Machine-learning estimates, not calculations

## monoclinic HfO2, nearest-neighbour pair of N substituting for O and Lu substituting for Hf
ML-HSE06 results
charge-conserving binding energy for Lu_Hf(-1) + N_O(+5) → Lu_Hf–N_O(+4): 1.4 eV